Surrogate-model predictions

{"compound": "baddeleyite-type hafnia", "system": "Ni–Na complex (Ni_Hf–Naᵢ)", "method": "estimated HSE", "binding energy E_b for Fermi level at the host's own trapped hole's level (> 0 is attractive) [eV]": 0.21}
{"compound": "hafnium silicate (HfSiO₄)", "space_group": "I4₁/amd", "system": "Be–F complex (Be_Hf–F_O)", "method": "surrogate HSE", "binding energy E_b for Be_Hf′′ + F_O′ → (Be_Hf–F_O)′′′ (> 0 is attractive) [eV]": -0.25}
{"compound": "4H-SiC", "space_group": "P63mc", "system": "Bi on Si's site next to S on Si's site", "method": "ML-HSE", "binding energy E_b for Bi_Si′ + S_Si• → (Bi_Si–S_Si)× (> 0 is attractive) [eV]": 0.98}
{"compound": "YOF", "space_group": "R-3m", "system": "Ti migration by the interstitial mechanism, rhombohedral, charge +3", "method": "ML-predicted r²SCAN", "migration barrier [eV]": 1.86}
{"compound": "gallium antimonide-I", "system": "Be–P complex (Be_Ga–P_Sb)", "method": "ML-HSE", "binding energy E_b for neutral defects (> 0 is attractive) [eV]": -0.04}
{"compound": "monoclinic zirconium dioxide", "space_group": "P2₁/c", "system": "Re–C complex (Re_Zr–Cᵢ)", "method": "estimated HSE", "remark": "shallow levels aren't counted", "(7+/6+) level relative to the valence band maximum [eV]": 1.42}
{"compound": "diamond cubic silicon", "space_group": "Fd3̄m", "system": "Zn–N complex (Zn_Si–Nᵢ)", "method": "estimated HSE", "binding energy E_b for Zn_Si′ + Nᵢ× → (Zn_Si–Nᵢ)′ (> 0 is attractive) [eV]": 1.57}
{"compound": "CaF2", "space_group": "Fm-3m", "system": "Al on Ca's site next to Ti on Ca's site", "method": "estimated HSE", "remark": "shallow levels aren't counted", "(0/-) level relative to the valence band maximum [eV]": 8.61}
{"compound": "alpha-Al2O3", "space_group": "R-3c", "system": "La on Al's site next to Li on Al's site", "method": "surrogate HSE", "remark": "shallow levels aren't counted", "(2+/+) level's depth below the conduction band minimum [eV]": 7.82}
{"compound": "cadmium telluride (CdTe)", "space_group": "F4̄3m", "system": "vacancy-mediated N diffusion on the Te sublattice, zinc-blende, +1 charge state", "method": "ML-estimated r²SCAN", "migration barrier [eV]": 1.74}
{"compound": "indium(III) oxide (In₂O₃)", "space_group": "Ia3̄", "system": "interstitial Mo diffusion, bixbyite, +2 charge state", "method": "estimated r²SCAN", "migration barrier [eV]": 1.62}
{"compound": "zinc blende indium phosphide", "space_group": "F4̄3m", "system": "vacancy–C complex (V_P–Cᵢ)", "method": "ML-predicted HSE", "binding energy E_b for V_P• + Cᵢ′ → (V_P–Cᵢ)× (> 0 is attractive) [eV]": 2.17}
{"compound": "titanium dioxide (TiO₂)", "space_group": "P4₂/mnm", "system": "vacancy-mediated Mn diffusion on the Ti sublattice, rutile, -1 charge state", "method": "ML-predicted r²SCAN", "migration barrier [eV]": 1.97}
{"compound": "IGZO (InGaZnO₄)", "space_group": "P2/m", "system": "Sb–vacancy complex (Sb_In–V_O), an ordered alloy", "method": "ML-predicted HSE", "binding energy E_b for neutral defects (> 0 is attractive) [eV]": 0.39}
{"compound": "α-tin monoxide", "system": "Ga–Zr complex (Ga_Sn–Zr_Sn)", "method": "ML-predicted HSE", "binding energy E_b for Ga_Sn′ + Zr_Sn× → (Ga_Sn–Zr_Sn)′ (> 0 is attractive) [eV]": 0.05}
{"compound": "cubic Sc2O3", "space_group": "Ia-3", "system": "Al on Sc's site next to C on O's site", "method": "estimated HSE", "remark": "shallow levels aren't counted", "(4+/2+) level relative to the valence band maximum [eV]": 2.83}
{"compound": "germanium (Ge)", "space_group": "Fd3̄m", "system": "interstitial Mn diffusion, diamond-cubic, neutral", "method": "surrogate r²SCAN", "migration barrier [eV]": 0.3}
{"compound": "wurtzite gallium nitride", "space_group": "P6₃mc", "system": "Sc–Y complex (Sc_Ga–Y_Ga)", "method": "ML-predicted HSE", "binding energy E_b for neutral defects (> 0 is attractive) [eV]": 0}
{"compound": "ZB gallium arsenide", "system": "F–Ti complex (F_As–Ti_Ga)", "method": "ML-HSE", "binding energy E_b for F_As× + Ti_Ga× + e⁻ → (F_As–Ti_Ga)′ (> 0 is attractive) [eV]": 1.01}
{"compound": "wurtzite aluminum nitride", "space_group": "P6₃mc", "system": "Sb–Y complex (Sb_Al–Y_Al)", "method": "ML-estimated HSE", "remark": "shallow levels aren't counted", "(-/2-) level relative to the valence band maximum [eV]": 5.29}
{"compound": "cuprite (copper(I) oxide)", "system": "Ga–vacancy complex (Ga_O–V_Cu)", "method": "ML-HSE", "remark": "shallow levels aren't counted", "(2+/0) level relative to the valence band maximum [eV]": 1.06}
{"compound": "C", "space_group": "Fd-3m", "system": "Ga migration by the interstitial mechanism, diamond-cubic, charge +3", "method": "surrogate r²SCAN", "migration barrier [eV]": 2.29}
{"compound": "zircon-type ZrSiO₄", "system": "W–Ni complex (W_Zr–Niᵢ)", "method": "ML-HSE", "binding energy E_b for W_Zr′ + Niᵢ′ → (W_Zr–Niᵢ)′′ (> 0 is attractive) [eV]": 1.39}
{"compound": "ordered Hf₀.₅Zr₀.₅O₂", "space_group": "Pc", "system": "La–S complex (La_Zr–S_O), an ordered alloy", "method": "surrogate HSE", "remark": "shallow levels aren't counted", "(3+/+) level relative to the valence band maximum [eV]": 1.7}